Neural-network predictions for possibly hypothetical materials (not first-principles results).

crystal & symmetry & method & bulk modulus B$_0$ [GPa] \\
\hline
orthorhombic Nb$_3$Cu & Immm & ML-r2SCAN+rVV10 & 178 \\
Ce2CdSb4Pt4 & Pmm2 & ML-r2SCAN meta-GGA & 105 \\
triclinic Na$_3$AgZr$_2$Se$_6$ & P1 & ML-r2SCAN meta-GGA & 40.0 \\
Ti8In10NiPt3 & C2/m & ML-r2SCAN meta-GGA & 111 \\
triclinic La$_{10}$Th$_5$Zn$_3$Si$_6$ & P$\bar{1}$ & ML-r2SCAN meta-GGA & 53 \\
K4Na6Cu2Hg3Te10 & C2 & ML-r2SCAN+rVV10 & 22.5 \\
tetragonal YCu$_4$Zn$_2$ & I4/mmm & ML-r2SCAN meta-GGA & 117 \\
cubic RuIr$_{31}$Sb$_{32}$ & P$\bar{4}$3m & ML-r2SCAN+rVV10 & 176 \\
monoclinic TbNa3Cl6 & P21/c, #14 & ML-r2SCAN meta-GGA & 24.2 \\
hexagonal Zr$_6$NiSb$_2$ & P$\bar{6}$2m & ML-r2SCAN meta-GGA & 122 \\
monoclinic Ta$_2$Te$_2$O$_{11}$ & C2/c & ML-r2SCAN meta-GGA & 126 \\
MgAl2SiP4 & Pc & ML-r2SCAN meta-GGA & 83 \\